Rough figures, taken from calculations and perturbed at random.

The predicted activation energy of diffusion for Nb migration by the vacancy mechanism in Co (P63/mmc, hcp, on Co's site, paired with a vacancy of Co), using approximate r²SCAN, is 2.7 eV.
The approximate r²SCAN data give the activation energy of diffusion for $\mathrm{V_{Ir}}$-mediated $\mathrm{Ru_{Ir}}$ diffusion in fcc iridium as about 4.41 eV.
Q: What is the approximate r²SCAN activation energy of diffusion for $\mathrm{V_{Au}}$-mediated $\mathrm{In_{Au}}$ diffusion in fcc gold? A: about 0.84 eV.
Applied to $\mathrm{V_{Ru}}$-mediated $\mathrm{Nb_{Ru}}$ diffusion in hcp ruthenium, approximate r²SCAN gives the activation energy of diffusion as about 5.11 eV.
The approximate r²SCAN result for the activation energy of diffusion of $\mathrm{V_{Ti}}$-mediated $\mathrm{Mg_{Ti}}$ diffusion in hcp titanium is 2.78 eV.
For $\mathrm{V_{Ti}}$-mediated $\mathrm{Ga_{Ti}}$ diffusion in hcp titanium, the activation energy of diffusion at the approximate r²SCAN level of theory is about 3.40 eV.
According to approximate r²SCAN, the activation energy of diffusion for $\mathrm{V_{Al}}$-mediated $\mathrm{Ag_{Al}}$ diffusion in fcc aluminum equals 1.57 eV.
Approximate r²SCAN activation energy of diffusion for $\mathrm{V_{Ru}}$-mediated $\mathrm{Re_{Ru}}$ diffusion in hcp ruthenium: about 5.11 eV.
Within approximate r²SCAN, the activation energy of diffusion for Ga migration by the vacancy mechanism in Ir (Fm-3m, fcc, on Ir's site, paired with a vacancy of Ir) comes to 3.41 eV.
